Estimates, from a fitted model

# ML-estimated bulk modulus B [GPa]
CaAs2, 46
Ta2CoC, 260
As3AuS6, 19
Mn5As6Sn2, 52
K2Mn3GeN7, 70
Zn0.9Be0.1Te, 53
Bi2O5Ti, 58
PdPb0.705Ba0.235O2 (space group Imma), 90